orthorhombic TiGa2(151) surface in Cmmm by ML-r²SCAN → surface energy γ 1.42 J/m^2
monoclinic lanthanum arsenate(031) surface in P2_1/c by ML-r²SCAN → surface energy γ 0.67 J/m^2
orthorhombic Na2ZnBr4(001) surface in Pnma by ML-r²SCAN → surface energy γ 0.15 J/m^2
Ca2Ir4Ga3Al in P-4m2, (112) surface by ML-r²SCAN → surface energy γ 1.37 J/m^2
tetragonal SiAu(201) surface in P4/mmm by ML-r²SCAN → surface energy γ 0.56 J/m^2
tetragonal Ca2AlTaO6(310) surface in I4/m by ML-r²SCAN → surface energy γ 1.55 J/m^2
tetragonal Co5Si(110) surface in I-42d by ML-r²SCAN → surface energy γ 2.20 J/m^2
tetragonal Mg8Cd7GeI32(100) surface in I4_1/a by ML-r2SCAN+rVV10 → surface energy γ 0.20 J/m^2
FeGeS2 in C222, (111) surface by ML-r2SCAN+rVV10 → surface energy γ 0.52 J/m^2
orthorhombic TiWGe(011) surface in Pnma by ML-r²SCAN → surface energy γ 2.15 J/m^2
Hg3Te2S in Cc, (010) surface by ML-r2SCAN+rVV10 → surface energy γ 0.27 J/m^2
monoclinic Mn2BeAl4SnO11(110) surface in Cc by ML-r2SCAN+U → surface energy γ 1.47 J/m^2